Machine-learning estimates for real and hypothetical materials.

[ML-r2SCAN] Ni3Ir/amorphous HfO2 stack, with 7 interfacial O atoms per nm² (remark: a learned potential made the glass; this method failed a lab check): effective work function = 5.6 eV
[ML-r2SCAN] crystalline HfTl/amorphous ZrO2 stack, with 2 interfacial O atoms per nm² (remark: a learned potential made the glass; this method failed a lab check): effective work function = 3.6 eV